Machine-learning estimates (not simulated directly):

ML-r2SCAN run on Cs6BaLi2Ce2F18 [C2] finished: ΔE_f = -3.53 eV atom⁻¹
ML-r2SCAN run on Ag2AuZn2 [C2/m] finished: ΔE_f = -0.09 eV atom⁻¹
ML-r2SCAN run on HgTaS3 [P-4n2] finished: ΔE_f = -0.74 eV atom⁻¹
ML-r2SCAN run on Zr5Ge2Sn2 [Cm] finished: ΔE_f = -0.74 eV atom⁻¹
ML-r2SCAN run on Ag-Au-Zn compound AgAu6Zn5 [Cmmm] finished: ΔE_f = -0.19 eV atom⁻¹
ML-r2SCAN+rVV10 run on Cs2MgSnS4 [C2] finished: ΔE_f = -1.27 eV atom⁻¹
ML-r2SCAN+U run on CsCeF4 [Pnma] finished: ΔE_f = -3.92 eV atom⁻¹
ML-r2SCAN run on Zr-Cu-Zn compound Zr3Cu2Zn9 [Immm] finished: ΔE_f = -0.27 eV atom⁻¹